Approximate values from a learned model for possibly hypothetical materials:

formula; theory; remark; bond length averaged over all bonds [Å]
glassy Ge-Ti-Nb-Si-O (cation ratio Ge:Ti:Nb:Si = 42:37:12:9); ML-r2SCAN+rVV10; a learned potential made the glass; 1.819
glassy antimony-phosphorus-tellurium-sulfur (6 at.% Sb, 26 at.% P, 39 at.% Te and 29 at.% S); ML-r2SCAN+rVV10; a learned potential made the glass; 2.456